According to ML-DD-RSH-CAM, the La_Ba defect in double perovskite Ba2ZnMoO6 (remark: further charges may be stable) has a (+1/0) defect level above the top of the valence band of 3.79 eV. At the ML model of a dielectric-dependent hybrid + SOC level, the β-Ga1.75In0.25O3–β-Al0.75In0.5Ga0.75O3 heterointerface, coherently strained to (−201)-oriented β-Al0.75In0.25GaO3 (remark: this method failed a lab check) shows a band offset CBM(β-Al0.75In0.5Ga0.75O3) − CBM(β-In0.25Ga1.75O3) of 0.26 eV. According to ML-r2SCAN+rVV10, a (001)-oriented surface of Ag2TaSbO6 [P21/c] has a surface energy γ of 1.30 J/m2. According to ML-r2SCAN with HSE06 band edges, the interface between dicopper antimonide and zinc telluride (001) (remark: this method failed a lab check) has an n-type Schottky barrier height of 1.28 eV.